Estimates for ideal, clean interfaces

{"compound": "Pm-3n Mo3Si(110) on a P4/mmm MnPd(001) substrate", "method": "ML-estimated r2SCAN+rVV10", "ideal work of separation (W_sep) [J m-2]": 4.5}